Rough figures, taken from calculations and perturbed at random

monoclinic HfO2 [P21/c], S on O's site next to interstitial Cu
functional: approximate HSE06 hybrid DFT
remark: a level of S_O–Cu_i may be missing
(1+/1-) thermodynamic transition level below the conduction band edge: 1 eV

4H-SiC [P6₃mc], F interstitial
functional: approximate HSE06 hybrid DFT
(1+/1-) thermodynamic transition level below the conduction band edge: 2.24 eV

ordered Hf₀.₅Zr₀.₅O₂ [Pc], defect pair of a vacancy on the O sublattice and Sc replacing Hf, ordered alloy
functional: approximate HSE06 hybrid DFT
(1+/0) thermodynamic transition level below the conduction band edge: 1.61 eV